Predictions of a model fitted to DFT for possibly hypothetical materials (not calculations).

TiNi6P4 (C2/c) by ML-r2SCAN → formation energy -0.6 eV per atom